A fitted model's guesses for possibly hypothetical materials (not simulated directly):

We ran ML-r²SCAN on VFeNiPt (I-4m2) and found that its intraband plasma frequency is 4.39 eV.
We ran ML-r²SCAN on tetragonal SrHfZrIr2 (I-4m2) and found that its intraband plasma frequency is 3.37 eV.
When tetragonal Mn2VNi9BPd3 (P4/mmm) is calculated with ML-r²SCAN, the intraband plasma frequency is 3.10 eV.
We ran ML-r²SCAN on tetragonal VFePd4 (P4/mmm) and found that its intraband plasma frequency is 4.80 eV.
When SrYAg2As4 (P4mm) is calculated with ML-r²SCAN, the intraband plasma frequency is 4.95 eV.
We ran ML-r²SCAN on monoclinic BaRh3P2 (C2/m) and found that its intraband plasma frequency is 2.38 eV.
We ran ML-r²SCAN on Hf2Mg5Zn5Ir12 (Cmmm) and found that its intraband plasma frequency is 5.91 eV.
We ran ML-r²SCAN on W6Rh6C (Fd-3m) and found that its intraband plasma frequency is 3.37 eV.
We ran ML-r²SCAN on orthorhombic Ta6Pd5Cr (Immm) and found that its intraband plasma frequency is 4.87 eV.
We ran ML-r²SCAN on NbMgRu4Ga2 (P4/mmm) and found that its intraband plasma frequency is 4.47 eV.
We ran ML-r²SCAN on Lu3Cr2Si3 (Cmcm) and found that its intraband plasma frequency is 1.77 eV.
We ran ML-r²SCAN on tetragonal ordered Cd2.5Zn0.5Ga2 (P4/mmm) and found that its intraband plasma frequency is 9.13 eV.
We ran ML-r²SCAN on HfAu4Pt15 (P4/mmm) and found that its intraband plasma frequency is 4.86 eV.
When cubic YIrTe (F-43m) is calculated with ML-r²SCAN, the intraband plasma frequency is 1.29 eV.
When rhombohedral La2CoO (R3m) is calculated with ML-r²SCAN+rVV10, the intraband plasma frequency is 2.23 eV.
When rhombohedral MoZr3Al8 (R3m) is calculated with ML-r²SCAN, the intraband plasma frequency is 2.56 eV.
We ran ML-r²SCAN on BaSr6B6O (P4/m) and found that its intraband plasma frequency is 1.85 eV.
We ran ML-r²SCAN on Ni2Pd8Al (C2/m) and found that its intraband plasma frequency is 3.99 eV.
We ran ML-r²SCAN on LaCrB4 (Pbam) and found that its intraband plasma frequency is 0.90 eV.
When cubic La6Sc23C (Fm-3m) is calculated with ML-r²SCAN, the intraband plasma frequency is 1.42 eV.
When rhombohedral LaRhPt2Zn4 (R-3m) is calculated with ML-r²SCAN, the intraband plasma frequency is 4.21 eV.
We ran ML-r²SCAN on hexagonal Li10Pd2Au3 (P6/mmm) and found that its intraband plasma frequency is 4.67 eV.
When orthorhombic Li3Y2Cu12Pd2Rh8 (Aea2) is calculated with ML-r²SCAN, the intraband plasma frequency is 3.39 eV.
When triclinic Ba7Sr3Al2Ge12Pt12 (P1) is calculated with ML-r²SCAN, the intraband plasma frequency is 2.73 eV.
We ran ML-r²SCAN on trigonal Y6Mg5GeRh3Au (P-3m1) and found that its intraband plasma frequency is 3.01 eV.
When orthorhombic Sr2ZnSn2 (Immm) is calculated with ML-r²SCAN, the intraband plasma frequency is 2.24 eV.
When V6FeRu5 (Immm) is calculated with ML-r²SCAN, the intraband plasma frequency is 4.07 eV.
We ran ML-r²SCAN on orthorhombic Ca4MgNi (Immm) and found that its intraband plasma frequency is 3.10 eV.
We ran ML-r²SCAN on trigonal SrPt2ZnGa2 (P-3m1) and found that its intraband plasma frequency is 5.92 eV.
We ran ML-r²SCAN on monoclinic HfGaAu6 (C2/m) and found that its intraband plasma frequency is 4.59 eV.
We ran ML-r²SCAN on monoclinic Ca4Mg4ScCu3Au3 (P2/m) and found that its intraband plasma frequency is 3.98 eV.
We ran ML-r²SCAN on MgInSi (P-1) and found that its intraband plasma frequency is 5.39 eV.